Machine-learning estimates, not calculations

compound	theory	remark	result
CoSi(100) on a Ti2AlC(0001) substrate	ML-estimated r²SCAN+rVV10	-	work per unit area to separate the interface into two free surfaces 4.57 J m⁻²
Mo(111) on a LuRh2(100) substrate	ML-estimated r²SCAN+rVV10	-	work per unit area to separate the interface into two free surfaces 4.42 J m⁻²
tetragonal BaTiO3(100) on a ZnIn2Se4(100) substrate	ML-estimated r²SCAN+rVV10	-	work per unit area to separate the interface into two free surfaces 0.37 J m⁻²
YbPd(110) on a SrMg2Bi2(0001) substrate	ML-estimated r²SCAN+rVV10	this method failed a lab check: work of separation	work per unit area to separate the interface into two free surfaces 1.36 J m⁻²
PrB6(111) on a Bi3Se4(0001) substrate	ML-estimated r²SCAN+rVV10	-	work per unit area to separate the interface into two free surfaces 0.52 J m⁻²
ScAl3(111) on a B13C2(01-12) substrate	ML-estimated r²SCAN+rVV10	-	work per unit area to separate the interface into two free surfaces 3.58 J m⁻²
Mo(100) on a Rb2PtS2(011) substrate	ML-estimated r²SCAN+rVV10	this method failed a lab check: work of separation	work per unit area to separate the interface into two free surfaces 1.2 J m⁻²
Ru(0001) bonded to NbSi2(0001)	ML-estimated r²SCAN+rVV10	this method has passed no lab check, and failed one on pairs that react	reversible work per unit area to separate the interface into two free surfaces 4.84 J m⁻²
Cd(0001) bonded to Ta-terminated TaB2(0001)	ML-estimated r²SCAN+rVV10	this method has passed no lab check, and failed one on pairs that react	reversible work per unit area to separate the interface into two free surfaces 3.08 J m⁻²
BaNbO3(110) on a Zr3Te(101) substrate	ML-estimated r²SCAN+rVV10	-	work per unit area to separate the interface into two free surfaces 1.59 J m⁻²
CrO2(100) on a MnF2(100) substrate	ML-estimated r²SCAN+rVV10	this method failed a lab check: work of separation	work per unit area to separate the interface into two free surfaces 1.16 J m⁻²
R-3m Sr3V2O8(01-15) on P63/mmc MgMoN2(10-10)	ML-estimated r²SCAN+rVV10	-	work per unit area to separate the interface into two free surfaces 1.25 J m⁻²
Pm-3m HfRu(110) on I-4 Zr3Te(110)	ML-estimated r²SCAN+rVV10	-	work per unit area to separate the interface into two free surfaces 3.8 J m⁻²
Li(110) bonded to VSi-terminated V3Si(001)	ML-estimated r²SCAN+rVV10	this method has passed no lab check, and failed one on pairs that react	reversible work per unit area to separate the interface into two free surfaces 2.16 J m⁻²
Os(10-11) on a LiZn(111) substrate	ML-estimated r²SCAN+rVV10	-	work per unit area to separate the interface into two free surfaces 3.63 J m⁻²
Pm-3m SrMg(111) on P3121 GeO2(10-10)	ML-estimated r²SCAN+rVV10	this method failed a lab check: work of separation	work per unit area to separate the interface into two free surfaces 3.93 J m⁻²
FeNi3(100) on a SrBi2Ta2O9(100) substrate	ML-estimated r²SCAN+rVV10	this method failed a lab check: work of separation	work per unit area to separate the interface into two free surfaces 2.22 J m⁻²
ScGe2(021) on a VRh3(110) substrate	ML-estimated r²SCAN+rVV10	-	work per unit area to separate the interface into two free surfaces 4.44 J m⁻²
Ru(0001) on a Ba4Sb2O(101) substrate	ML-estimated r²SCAN+rVV10	this method failed a lab check: work of separation	work per unit area to separate the interface into two free surfaces 1.69 J m⁻²
LaMg(110) on a SnO2(110) substrate	ML-estimated r²SCAN+rVV10	this method failed a lab check: work of separation	work per unit area to separate the interface into two free surfaces 3.23 J m⁻²
Ru5Si3(010) on a NdCd(110) substrate	ML-estimated r²SCAN+rVV10	-	work per unit area to separate the interface into two free surfaces 3.6 J m⁻²
YPt3(111) on a Pd4S(100) substrate	ML-estimated r²SCAN+rVV10	-	work per unit area to separate the interface into two free surfaces 3.43 J m⁻²
NbP(101) on a Cr(110) substrate	ML-estimated r²SCAN+rVV10	-	work per unit area to separate the interface into two free surfaces 3.93 J m⁻²
Pb(110) on a PtGe(001) substrate	ML-estimated r²SCAN+rVV10	-	work per unit area to separate the interface into two free surfaces 1.45 J m⁻²